Neural-network predictions for possibly hypothetical materials (not simulated directly):

ML-r2SCAN meta-GGA run on Ce2KH2Se2(0001) surface [P63/mmc] finished: electron work function = 1.53 eV
ML-r2SCAN meta-GGA run on V2MnS4 [C2/m], neutral vanadium-site vacancy (v_V), V-rich finished: energy of formation = 3.38 eV
ML-r2SCAN with HSE06 band edges run on Y4SeS5 [C2/m], Se self-interstitial (Se_i), in the growth that favours it most (remark: further charges may be stable) finished: defect formation energy with EF halfway between the VBM and CBM = 1.29 eV
ML-r2SCAN meta-GGA run on Si2Ga2UO10(01-15) surface [R-3m] finished: specific surface energy = 0.89 J m-2
ML-r2SCAN with HSE06 band edges run on calcium pyroniobate [C2/m], N incorporated on the O sublattice (NO) (remark: further charges may be stable) finished: E(−/0) - E_VBM = 2.17 eV
ML-HSE06 hybrid DFT run on Ba3CaRu2O9 [C2/c] finished: ε_inf = 4.81
ML-r2SCAN meta-GGA run on Cr28Nb7Lu10Sb3Te31(10-10) surface [P-6m2] finished: electron work function = 4.09 eV
ML-r2SCAN meta-GGA run on Ga [P6/mmm], dilute P solute finished: impurity solution energy relative to its pure element = 0.58 eV
ML-HSE06 hybrid DFT run on BiLa3Na4S8 [R-3m] finished: predicted energy gap = 3.25 eV
ML-r2SCAN meta-GGA run on Al12ZrBa16 [R3m] finished: plasma frequency ωp = 1.09 eV
ML-r2SCAN+rVV10 with HSE06 band edges run on P31c Si3N4(10-10)/Fm-3m CaS(100) finished: barrier height for holes going from the film to the substrate = -0.62 eV
ML-r2SCAN+D3 run on amorphous Si19As23S35Se23 (remark: a learned potential made the glass) finished: predicted energy gap excluding band tails = 2.23 eV